amorphous Hf0.46Zr0.29Sr0.25O0.86N0.6; ML-r²SCAN+rVV10 (remark: a learned potential made the glass); mean bond distance: 2.256 Å
amorphous GeO2-SiO2-ZnO (molar ratio 50:28:22); ML-r²SCAN+rVV10 (remark: a learned potential made the glass); mean bond distance: 1.768 Å
amorphous Te79Ge13Se8; ML-r²SCAN+rVV10 (remark: a learned potential made the glass); mean bond distance: 2.717 Å
amorphous Si0.73Zr0.21Ti0.06O1.11N0.6; ML-r²SCAN+rVV10 (remark: a learned potential made the glass); mean bond distance: 1.823 Å
amorphous P2O5-ZrO2-ZnO (molar ratio 30.7:37.9:31.4); ML-r²SCAN+rVV10 (remark: a learned potential made the glass); mean bond distance: 1.867 Å
amorphous SiO2-HfO2-ZrO2 (molar ratio 43:36:21); ML-r²SCAN+rVV10 (remark: a learned potential made the glass); mean bond distance: 1.942 Å
amorphous Si45B30Al25 oxide; ML-r²SCAN+rVV10 (remark: a learned potential made the glass); mean bond distance: 1.597 Å
amorphous ZnO-Ta2O5 (molar ratio 88.3:11.7); ML-r²SCAN+rVV10 (remark: a learned potential made the glass); mean bond distance: 1.986 Å
amorphous Si24Sb13Te45S18; ML-r²SCAN+rVV10 (remark: a learned potential made the glass); mean bond distance: 2.516 Å
amorphous Sb43S30Se27; ML-r²SCAN+rVV10 (remark: a learned potential made the glass); mean bond distance: 2.587 Å
amorphous Te40Sb28As18W14; ML-r²SCAN+rVV10 (remark: a learned potential made the glass); mean bond distance: 2.733 Å
amorphous Hf0.69Zr0.31O1.31N0.46; ML-r²SCAN+rVV10 (remark: a learned potential made the glass); mean bond distance: 2.132 Å
amorphous Al65La25Ti10 oxide; ML-r²SCAN+rVV10 (remark: a learned potential made the glass); mean bond distance: 2.062 Å
amorphous In2O3-SnO2-HfO2 (molar ratio 40.8:36.6:22.5); ML-r²SCAN+rVV10 (remark: a learned potential made the glass); mean bond distance: 2.124 Å
amorphous Te65Ga17Se10Sb8; ML-r²SCAN+rVV10 (remark: a learned potential made the glass); mean bond distance: 2.720 Å
amorphous Ga28In26Sn25Zn21 oxide; ML-r²SCAN+rVV10 (remark: a learned potential made the glass); mean bond distance: 2.038 Å
amorphous HfO2-SrO-Al2O3 (molar ratio 71.5:24.9:3.6); ML-r²SCAN+rVV10 (remark: a learned potential made the glass); mean bond distance: 2.215 Å
amorphous TiO2-Nb2O5-Bi2O3 (molar ratio 65.8:20.1:14.1); ML-r²SCAN+rVV10 (remark: a learned potential made the glass); mean bond distance: 2.042 Å
amorphous SnO2-doped ZnO (19 mol% SnO2); ML-r²SCAN+rVV10 (remark: a learned potential made the glass); mean bond distance: 2.008 Å
amorphous SnO2-Al2O3-ZnO (molar ratio 70.6:17.6:11.8); ML-r²SCAN+rVV10 (remark: a learned potential made the glass); mean bond distance: 1.997 Å
amorphous Se37Te34Sn27As2; ML-r²SCAN+rVV10 (remark: a learned potential made the glass); mean bond distance: 2.707 Å
amorphous B53Ge29Y18 oxynitride with 34% N; ML-r²SCAN+rVV10 (remark: a learned potential made the glass); mean bond distance: 1.828 Å
amorphous As57Te34Ga9; ML-r²SCAN+rVV10 (remark: a learned potential made the glass); mean bond distance: 2.572 Å
amorphous Al2O3-MgO-SiO2 (molar ratio 47.1:48.5:4.4); ML-r²SCAN+rVV10 (remark: a learned potential made the glass); mean bond distance: 1.869 Å
amorphous B44N18Si38 (density 2.576 g/cm³); ML-r²SCAN+rVV10 (remark: a learned potential made the glass); mean bond distance: 1.904 Å
amorphous Mo61Pd27Al12; ML-r2SCAN (remark: a learned potential made the glass); mean bond distance: 2.820 Å
amorphous P53Ge47; ML-r²SCAN+rVV10 (remark: a learned potential made the glass); mean bond distance: 2.382 Å
amorphous Si oxynitride with 53% N; ML-r²SCAN+rVV10 (remark: a learned potential made the glass); mean bond distance: 1.696 Å
amorphous GeO2-TiO2-In2O3-WO3 (molar ratio 55.7:18.6:9.3:16.4); ML-r²SCAN+rVV10 (remark: a learned potential made the glass); mean bond distance: 1.878 Å
amorphous Zr63W37; ML-r2SCAN (remark: a learned potential made the glass); mean bond distance: 3.096 Å
amorphous TiO2-Ta2O5-Al2O3 (molar ratio 63:28.1:8.9); ML-r²SCAN+rVV10 (remark: a learned potential made the glass); mean bond distance: 1.930 Å
amorphous Si0.93B0.07O1.29N0.45; ML-r²SCAN+rVV10 (remark: a learned potential made the glass); mean bond distance: 1.644 Å